Neural-network predictions for real and hypothetical materials

According to ML-DFT-r2SCAN, Ti$_{67}$Cu$_{10}$Si$_{13}$B$_{10}$ metallic glass (at.%) (remark: a learned potential made the glass) has a formation energy per atom of -0.25 eV atom⁻¹.

At the ML-DFT-r2SCAN level, Cs$_2$KSbF$_6$ (Fm$\bar{3}$m) shows a static dielectric constant κ of 11.1.

At the ML-DFT-r2SCAN level, BaLa$_3$As$_3$S (Pmmn) shows a compression modulus of 59 GPa.

At the ML-r²SCAN+rVV10 with HSE06 band edges level, a Cl-for-O substitution (ClO) in Au$_2$O(SeO$_3$)$_2$ (Pba2) (remark: further charges may be stable) shows a (0/1-) defect level above the top of the valence band of 2.39 eV.